| crystal | space group | functional | result |
|---|---|---|---|
| Ca₄Cr₄Si₇Sb₆ | C2/m, No. 12 | ML-DFT (r2SCAN) | plasmonic quality −ε1/ε2 at 633 nm 0.00 |
| Li₂SrCdSb₂ | Pmc2₁, No. 26 | ML-r2SCAN + spin-orbit coupling | conduction spin splitting coefficient α 0.2976 eV Å |
| Sc₃Pt₄Si₄ | Immm, No. 71 | ML-DFT (r2SCAN) | elastic constant (C33) 304 GPa |
| La₃Al₄Ga₆Ir₄Pd₅ | I4/m, No. 87 | ML-DFT (r2SCAN) | resistivity times mean free path along best axis 15.7 ×10⁻¹⁶ Ω m² |